Estimates for ideal, clean interfaces

formula; method; remark; ideal work of separation [J m⁻²]
Pt (111) (Fm-3m) grown on SnF4 (001) (I4/mmm); estimated r2SCAN+rVV10; this method failed a lab check: work of separation; 0.41
P6/mmm SrPd5(10-10) on Pca21 Bi2MoO6(110); estimated r2SCAN+rVV10; this method failed a lab check: work of separation; 1.58
Pm-3m Cu3Au(100) on F-43m BeSe(100); estimated r2SCAN+rVV10; this method failed a lab check: work of separation; 1.57
Pm-3m YMg(100) on P4/nmm BaHCl(001); estimated r2SCAN+rVV10; this method failed a lab check: work of separation; 0.52